Properties predicted by machine learning for possibly hypothetical materials:

- MnPSe3 (R-3): ML-r²SCAN+rVV10 predicted E_g 1.54 eV
- monoclinic Pb5Zn2Cd3Cu10S20 (C2): ML-r2SCAN predicted E_g 0.00 eV
- trigonal RbCOF3 (P-3m1): ML-r²SCAN+rVV10 predicted E_g 6.93 eV
- cubic In4MnZnO8 (F-43m): ML-r²SCANh predicted E_g 1.86 eV
- orthorhombic Ga5Er3 (Pnma): ML-r2SCAN (remark: 4f levels left out) predicted E_g 0.00 eV
- Mo6Ni16As7 (Fm-3m): ML-r2SCAN predicted E_g 0.00 eV
- trigonal Ru3Hf2Y (P-3m1): ML-r2SCAN predicted E_g 0.00 eV
- trigonal Rh6HfNb4As6 (P3m1): ML-r2SCAN predicted E_g 0.31 eV
- cubic TiPu (Fm-3m): ML-r²SCAN+rVV10 predicted E_g 0.00 eV
- Sc2Hf3Zr (Im-3m): ML-r2SCAN predicted E_g 0.00 eV
- PtTe5 (P21/m): ML-r²SCAN+rVV10 predicted E_g 0.00 eV
- Fr2Y3TlNF9 (Cmc21): ML-r2SCAN predicted E_g 3.12 eV
- cubic AlHf3N (Pm-3m): ML-r2SCAN predicted E_g 0.00 eV
- monoclinic KCuAsO4·H2O (P21/c): ML-r2SCAN predicted E_g 1.61 eV
- orthorhombic CrNa2Se4 (Imma): ML-r²SCAN+rVV10 predicted E_g 0.00 eV
- orthorhombic Be2Li3NaF8 (Ima2): ML-r2SCAN predicted E_g 7.71 eV
- tetragonal Zr4Hf2Si3N12 (P4122): ML-r2SCAN predicted E_g 0.83 eV
- orthorhombic Hf2SiNi3W3O18 (P21212): ML-r²SCAN+U predicted E_g 3.15 eV
- hexagonal Ni4ScB (P6/mmm): ML-r2SCAN predicted E_g 0.00 eV
- monoclinic IrNi3B2 (C2/m): ML-r2SCAN predicted E_g 0.00 eV
- orthorhombic AuIr2ZrAlLaSb4 (I212121): ML-r2SCAN predicted E_g 0.00 eV
- triclinic Mg4Ti2Al5Sb4Au5 (P1): ML-r2SCAN predicted E_g 0.00 eV
- triclinic Rh2Ag3TaF20 (P-1): ML-r²SCAN+rVV10 predicted E_g 0.35 eV
- monoclinic Pd6LaSi3 (P21/c): ML-r2SCAN predicted E_g 0.00 eV